ML-HSE06 + SOC gives the HgSe/Al0.75Ga0.25As0.375Sb0.625 heterojunction, (110) orientation, at the in-plane lattice constant of ZnSe0.75Te0.25 (remark: this method failed a lab check) a CBM of Al0.75Ga0.25As0.375Sb0.625 relative to HgSe of 1.3 eV.
ML-HSE06 + SOC gives the GaAsSb (93.75% Sb)/GaAsSb (81.25% Sb) heterojunction, (001) orientation, at the in-plane lattice constant of In0.25Al0.75As (remark: this method failed a lab check) a CBM of GaAs0.1875Sb0.8125 relative to GaAs0.0625Sb0.9375 of 0.0 eV.
ML-HSE06 + SOC gives the InGaAs (31.25% In)/InAlAs (37.5% In) heterojunction, (001) orientation, at the in-plane lattice constant of InAs0.9375Sb0.0625 (remark: this method failed a lab check) a CBM of In0.375Al0.625As relative to In0.3125Ga0.6875As of 0.7 eV.
ML-HSE06 + SOC gives the AlAsSb (87.5% Sb)/In0.8125Al0.1875As0.75Sb0.25 heterojunction, (110) orientation, at the in-plane lattice constant of GaSb (remark: this method failed a lab check) a CBM of In0.8125Al0.1875As0.75Sb0.25 relative to AlAs0.125Sb0.875 of -1.1 eV.